# Output of a DFT surrogate for known or invented materials

ML-HSE06 predicts that amorphous Y47S42La11 oxynitride with 13% N (remark: a learned potential made the glass) has a predicted electronic band gap taking tail states into account of 4.68 eV.

ML-r2SCAN gives amorphous Pd49Sr37Ta14 oxide (remark: a learned potential made the glass) a predicted electronic band gap taking tail states into account of 2.56 eV.

ML-r²SCAN+D3 gives non-crystalline Ga20Si12Sb68 (remark: a learned potential made the glass) a predicted bandgap energy with band tails omitted of 1.16 eV.

ML-HSE06 predicts that non-crystalline As20Ge22Si6S52 (remark: a learned potential made the glass) has a predicted bandgap energy with band tails omitted of 2.48 eV.

ML-HSE06 predicts that amorphous Ge48Ga13Si7S32 (remark: a learned potential made the glass) has a predicted bandgap energy with band tails omitted of 1.81 eV.

ML-r²SCAN+D3 predicts that amorphous As27Al27Sb46 (remark: a learned potential made the glass) has a predicted bandgap energy with band tails omitted of 1.48 eV.

ML-HSE06 predicts that non-crystalline Si30S5Te65 (remark: a learned potential made the glass) has a predicted bandgap energy with band tails omitted of 1.84 eV.

ML-HSE06 gives amorphous Ge55Al27La18 oxide (remark: a learned potential made the glass) a predicted electronic band gap taking tail states into account of 4.97 eV.

ML-r2SCAN predicts that non-crystalline Al0.61Si0.3Sr0.09O1.465N0.093 (remark: a learned potential made the glass) has a predicted electronic band gap taking tail states into account of 3.80 eV.

ML-HSE06 gives non-crystalline Ge35Te47Se18 (remark: a learned potential made the glass) a predicted bandgap energy with band tails omitted of 1.38 eV.

ML-r2SCAN predicts that non-crystalline Sr0.5Si0.43La0.07O1.256N0.14 (remark: a learned potential made the glass) has a predicted electronic band gap taking tail states into account of 3.43 eV.

ML-r2SCAN predicts that amorphous Si82Ta18 oxide (remark: a learned potential made the glass) has a predicted electronic band gap taking tail states into account of 4.38 eV.

ML-r2SCAN gives amorphous As70Sc16Al14 oxynitride with 33% N (remark: a learned potential made the glass) a predicted electronic band gap taking tail states into account of 2.64 eV.

ML-HSE06 gives non-crystalline 59TiO2-41SiO2 (mol%) (remark: a learned potential made the glass) a predicted electronic band gap taking tail states into account of 4.28 eV.

ML-r²SCAN+D3 gives non-crystalline Si6Ga8Te55Se31 (remark: a learned potential made the glass) a predicted bandgap energy with band tails omitted of 1.05 eV.

ML-r²SCAN+D3 predicts that non-crystalline Ga12Ge3Si7Te78 (remark: a learned potential made the glass) has a predicted bandgap energy with band tails omitted of 0.98 eV.

ML-r2SCAN predicts that amorphous S95Sr5 oxynitride with 16% N (remark: a learned potential made the glass) has a predicted electronic band gap taking tail states into account of 3.30 eV.

ML-HSE06 predicts that non-crystalline Si0.53Al0.47O1.115N0.434 (remark: a learned potential made the glass) has a predicted electronic band gap taking tail states into account of 4.54 eV.

ML-r²SCAN+D3 gives amorphous Ge54Se32As14 (remark: a learned potential made the glass) a predicted bandgap energy with band tails omitted of 1.28 eV.

ML-HSE06 gives amorphous Al50Si36Ta14 oxide (remark: a learned potential made the glass) a predicted electronic band gap taking tail states into account of 5.15 eV.

ML-r2SCAN predicts that non-crystalline 78.8SiO2-11.5La2O3-9.7Ta2O5 (mol%) (remark: a learned potential made the glass) has a predicted electronic band gap taking tail states into account of 4.17 eV.

ML-r2SCAN predicts that non-crystalline 25.8La2O3-51.6MgO-22.6SiO2 (mol%) (remark: a learned potential made the glass) has a predicted electronic band gap taking tail states into account of 4.04 eV.

ML-r2SCAN predicts that non-crystalline 61.5TiO2-35.9SiO2-2.6Ta2O5 (mol%) (remark: a learned potential made the glass) has a predicted electronic band gap taking tail states into account of 3.03 eV.

ML-r2SCAN gives amorphous Si72Ta28 oxynitride with 40% N (remark: a learned potential made the glass) a predicted electronic band gap taking tail states into account of 2.34 eV.